Neural-network predictions for known or invented materials

ML-r2SCAN and r2SCAN+rVV10 run on BaAu2LiTeS3 [No. 1] finished: index of refraction = 3.00